Estimates for ideal, clean interfaces

At the ML-r²SCAN+rVV10 level, the VIr3(100) [Pm-3m]/AlNbO4(20-1) [C2/m] interface (remark: this method failed a lab check: work of separation) shows a work of separation (WoS) of 1.33 J/m².
According to ML-r²SCAN+rVV10, the FeCo(110) [Pm-3m]/ZnAl2S4(110) [Fd-3m] interface (remark: this method failed a lab check: work of separation) has a work of separation (WoS) of 1.54 J/m².